Calculated results with some random noise added

{"formula": "corundum (Al2O3)", "case": "La on Al's site next to a vacancy of O", "xc": "approximate HSE06", "-1/-2 thermodynamic level (from VBM) [eV]": 8.12}